Surrogate-model predictions

Formula & Functional & Remark & Work of separation [J m⁻²] \\
\hline
B1 HoAs(100) deposited on orthorhombic SrH$_{2}$(011) & ML-predicted r2SCAN+rVV10 & this method failed a lab check: work of separation & 0.9 \\